Estimated by a model fitted to DFT

[ML-r2SCAN+rVV10] film of Cu(100) on Sr₃Sn₂O₇(100) (remark: this method failed a lab check: work of separation): work of separation = 0.94 J/m²
[ML-r2SCAN+rVV10] Fm-3m LiF(100) on Fd-3m Mg2GeO4(110): work of separation = 0.58 J/m²
[ML-r2SCAN+rVV10] Ca(001)/Ta-terminated TaN(10−11) (tungsten carbide type) (remark: this method has passed no lab check, and failed one on pairs that react): work of separation = 2.38 J/m²
[ML-r2SCAN+rVV10] film of Dy(0001) on CaMg₂N₂(0001) (remark: this method failed a lab check: work of separation): work of separation = 1.71 J/m²
[ML-r2SCAN+rVV10] film of V₂AlC(0001) on HfS₃(001) (remark: this method failed a lab check: work of separation): work of separation = 3.41 J/m²
[ML-r2SCAN+rVV10] film of TiSe(10-10) on In(110): work of separation = 0.84 J/m²
[ML-r2SCAN+rVV10] film of WB₂(0001) on LaCu₂(10-11): work of separation = 3.25 J/m²
[ML-r2SCAN+rVV10] film of Ni(111) on Mo₂N(101): work of separation = 4.52 J/m²
[ML-r2SCAN+rVV10] film of LaRh₂(111) on BaCO₃(001) (remark: this method failed a lab check: work of separation): work of separation = 1.2 J/m²
[ML-r2SCAN+rVV10] film of Pb(111) on BaZrO₃(110) (remark: this method failed a lab check: work of separation): work of separation = 0.55 J/m²
[ML-r2SCAN+rVV10] film of Ta₂GaC(0001) on Ta(111): work of separation = 4.54 J/m²
[ML-r2SCAN+rVV10] Pd(111)/rock salt-type LiCl(001) (remark: this method failed a lab check: a work of adhesion's change between two substrates): work of separation = 0.58 J/m²
[ML-r2SCAN+rVV10] film of Pd₃Te₂(110) on ThO₂(111) (remark: this method failed a lab check: work of separation): work of separation = 0.72 J/m²
[ML-r2SCAN+rVV10] P42/mnm TaO2(100) on Fm-3m Th(100): work of separation = 1.94 J/m²
[ML-r2SCAN+rVV10] film of Pb(111) on Dy₂O₂Te(101) (remark: this method failed a lab check: work of separation): work of separation = 0.65 J/m²
[ML-r2SCAN+rVV10] film of Ta₂C(01-11) on NdSe(100): work of separation = 1.9 J/m²
[ML-r2SCAN+rVV10] film of YAg(110) on Pb(111): work of separation = 1.65 J/m²
[ML-r2SCAN+rVV10] film of MoSi₂(110) on MgI₂(0001) (remark: this method failed a lab check: work of separation): work of separation = 0.39 J/m²
[ML-r2SCAN+rVV10] R-3m Y2C(0001) on Pnma SrIn2O4(101) (remark: this method failed a lab check: work of separation): work of separation = 2.95 J/m²
[ML-r2SCAN+rVV10] P6222 NbSi2(0001) on Fm-3m Co2MnSn(110): work of separation = 3.71 J/m²
[ML-r2SCAN+rVV10] film of PdCu₃(110) on TiGe₂(010): work of separation = 2.96 J/m²
[ML-r2SCAN+rVV10] film of CaMg₂N₂(0001) on Sb₂Te₂Se(0001): work of separation = 0.43 J/m²
[ML-r2SCAN+rVV10] film of Mo(110) on Mo₂N(101): work of separation = 5.02 J/m²
[ML-r2SCAN+rVV10] film of Pd(100) on Ru₅Si₃(110): work of separation = 4.26 J/m²
[ML-r2SCAN+rVV10] film of Re(10-11) on AlGaN₂(010) [wurtzite (10-10)] (remark: this method failed a lab check: work of separation): work of separation = 3.54 J/m²
[ML-r2SCAN+rVV10] film of Th(110) on ThRh₃(111): work of separation = 3.81 J/m²
[ML-r2SCAN+rVV10] Cmcm Y3Ge4(001) on R-3 Mo3Te4(10-11): work of separation = 1.17 J/m²
[ML-r2SCAN+rVV10] film of PbSe(100) on BaAl₂O₄(0001): work of separation = 1.03 J/m²
[ML-r2SCAN+rVV10] film of NbB₂(10-11) on MnPt(001): work of separation = 3.77 J/m²
[ML-r2SCAN+rVV10] R-3m KSmS2(10-14) on P63/mmc SrCuAs(10-10): work of separation = 0.96 J/m²
[ML-r2SCAN+rVV10] film of TaSe₃(10-1) on GdTaO₄(010) (remark: this method failed a lab check: work of separation): work of separation = 0.29 J/m²
[ML-r2SCAN+rVV10] film of LaBi(100) on tetragonal ZrO₂(101) (remark: this method failed a lab check: work of separation): work of separation = 0.86 J/m²